These calculated values have been blurred a little, so none is exact.

Result for the complex formed by a Cl atom occupying an O lattice site and an Ag atom occupying a Zn lattice site (Cl_O–Ag_Zn) in O1 Zn1, approximate PBE0 level, E_bind for Ag_Zn^{0} + Cl_O^{+1} -> (Ag_Zn-Cl_O)^{+1} (energy released on pairing): about 0.6 eV.
Next is C in place of N at the interface of In0.25Ga0.75N on GaN(0001) (2.85×10¹⁴ per cm²), where approximate HSE06 puts the segregation energy from bulk In0.25Ga0.75N at -0.02 eV.
Evaluating the E_bind for neutral defects (energy released on pairing) for La on Sr's site next to a vacancy of Sr in tetragonal SrTiO3 (I4/mcm) (remark: sensitive to the host's soft mode; the perfect host can distort, which the reference lacks; the host may rearrange around v_Sr(0)) with approximate HSE06 gives about 1.77 eV.
When interfacial Sc occupying Al or Ga lattice sites in the AlN/GaN(0001) heterostructure (sheet concentration of 2.85×10¹⁴ atoms/cm²) is treated with approximate r²SCAN, the segregation energy from bulk AlN is about 0.07 eV.
The approximate r²SCAN data give the E_bind for Ga_Si^{-1} + Ti_Si^{0} -> (Ga_Si-Ti_Si)^{-1} (energy released on pairing) for the complex formed by a Ti atom occupying a Si lattice site and a Ga atom occupying a Si lattice site (Ti_Si–Ga_Si) in 4H-SiC as about -0.3 eV.
Using approximate r²SCAN, we find that the migration barrier for 3D percolation for diffusion of the Cl_S-v_S complex in cubic S1 Zn1 (F-43m, #216, zinc-blende, q = +1) is 2.6 eV.
Using approximate HSE06 (Ansatz, unrelaxed), we find that the energy of segregation from the bulk for P-doped a-Ti0.33(Si,Ge)0.67/Si0.5Ge0.5 contact sample 3 (dopant on Si site 1, plane 3, coordination: 1 Ge + 3 Si) is about -0.66 eV.
The approximate r²SCAN number for the energy of the lowest-lying structure found with net charge 0 and pair distance 4.28 Å, referenced to the closest pair of C on O's site next to W on Hf's site in monoclinic HfO2 (P21/c) (remark: C_O–W_Hf can rearrange into a lower defect) is about 3.7 eV.
